Crystal; Symmetry; Theory; Distance to the next valence band of its spin [eV]
MnFeV4O12; C2; ML-r2SCAN+U; 0.907
CsGdBeO3; Cmcm; ML-r2SCAN+U; 0.009
Mn3Zn4Ge3As3Se19; P21; ML-r2SCAN+rVV10; 0.012
Rb3ZnNi2F9; P4/mmm; ML-r2SCAN+U; 0.003
Sr2Co2SbO6; R-3m; ML-r2SCAN+U; 0.035
NiReF6; R-3; ML-r2SCAN+U; 0.005
Ba2CeFe2O6; Cm; ML-r2SCAN+U; 0.398
C14H28MnN2O12S2; P-1; ML-r2SCAN+rVV10; 0.303
Al5FePSe7; P1; ML-r2SCAN; 0.935
CeY6ScTeO10; P-4; ML-r2SCAN; 1.367
Fe9O14; P21/c; ML-r2SCAN+U; 0.015
TmCuLa5O10; Ibam; ML-r2SCAN; 0.221
Eu3Al6Si2Ge4Se24; P1; ML-r2SCAN; 0.008
La3PrMn8O20; Pm; ML-r2SCAN+U; 0.061
KNiHP2O7; P-1; ML-r2SCAN+U; 0.016
Mg4Sn3VO12; I4/mmm; ML-r2SCAN+U; 1.223
CuPuI6; C2/m; ML-r2SCAN+rVV10; 0.051
KCe(SO4)2; P-1; ML-r2SCAN+U; 0.549
NaPb2NpS6; R3; ML-r2SCAN; 0.101
Ca2Cs2FeF12; P-1; ML-r2SCAN+U; 0.064
Co2CeMoF8; P63mc; ML-r2SCAN+U; 0.018
RbOsBr2Cl6F6; Pbca; ML-r2SCAN+rVV10; 0.003
Co(PF6)2; P-3c1; ML-r2SCAN+U; 0.003
Al2FeTiO6; P-1; ML-r2SCAN+U; 0.767
KRbTi2Ni4Cl16; P-1; ML-r2SCAN+U+rVV10; 0.057
TlCeSe2; R-3m; ML-r2SCAN+rVV10; 0.788
K2HfPu2S6; C2/m; ML-r2SCAN+rVV10; 0.017
CuCaF6; R-3; ML-r2SCAN+U; 0.332
Ca3CeScBi4S16; P3; ML-r2SCAN+rVV10; 0.778
Ba4Cu3SnO9; Pm-3n; ML-r2SCAN; 0.004
NiFeInO4; R3; ML-r2SCAN+U; 0.007
Fr4RuO4; P42/mnm; ML-r2SCAN+rVV10; 0.000